- amorphous Ga77Ti12Ni11: ML-r2SCAN meta-GGA (remark: a learned potential made the glass) energy of formation ΔEf -0.09 eV/atom
- CoIn2 on Ge(001): ML-r2SCAN meta-GGA interfacial energy 0.62 J m-2
- a-(La2O3)0.68(Al2O3)0.32: ML-r²SCAN with HSE06's shift (remark: a learned potential made the glass; this method failed a lab check) estimated Tauc optical gap 5.31 eV
- Cd7HgTe8 (space group F-43m): ML-r²SCAN+rVV10 bulk modulus B 42.0 GPa